# Values estimated by a neural network for possibly hypothetical materials (not simulated directly)

Calculations on ZnNiCaP₂ [I-4m2] with ML-r2SCAN yield a shear modulus of 48.7 GPa. Calculations on Mo₂Y₂O₇ pyrochlore with ML-r2SCAN yield a K_0 of 203 GPa.